Surrogate-model predictions for real and hypothetical materials

Crystal & Functional & Remark & Density ρ [g/cm³] \\
\hline
amorphous zirconium silicon boron oxide (Si/(Zr+Si+B) = 0.38, B/(Zr+Si+B) = 0.23) & ML-r2SCAN+rVV10 & a learned potential made the glass & 3.43 \\
amorphous Si78Ge22 oxynitride with 60% N & ML-r2SCAN+rVV10 & a learned potential made the glass & 3.22 \\
Co-Zr-Fe metallic glass (27 at.% Zr and 22 at.% Fe, balance Co) & ML-r2SCAN & a learned potential made the glass & 7.86 \\
a-AlZrON (37.4 at.% Al, 6.1 at.% Zr, 32.8 at.% O and 23.7 at.% N) & ML-r2SCAN+rVV10 & a learned potential made the glass & 3.54 \\
amorphous In67W23Si10 oxide & ML-r2SCAN+rVV10 & a learned potential made the glass & 6.48 \\
amorphous Zn45Ge23Al21W11 oxide & ML-r2SCAN+rVV10 & a learned potential made the glass & 5.03 \\
amorphous Ti69W16Hf15 oxide & ML-r2SCAN+rVV10 & a learned potential made the glass & 5.32 \\
a-Te-Si-Ge (25 at.% Si and 22 at.% Ge, balance Te) & ML-r2SCAN+rVV10 & a learned potential made the glass & 4.70 \\
Pd-B-Co metallic glass (10 at.% B and 9 at.% Co, balance Pd) & ML-r2SCAN & a learned potential made the glass & 9.53 \\
amorphous hafnium tantalum lutetium oxide (Ta/(Hf+Ta+Lu) = 0.35, Lu/(Hf+Ta+Lu) = 0.15) & ML-r2SCAN+rVV10 & a learned potential made the glass & 8.89 \\
Co-Mo-B metallic glass (27 at.% Mo and 11 at.% B, balance Co) & ML-r2SCAN & a learned potential made the glass & 9.16 \\
Zr-Y-Ti metallic glass (37 at.% Y and 26 at.% Ti, balance Zr) & ML-r2SCAN & a learned potential made the glass & 5.20 \\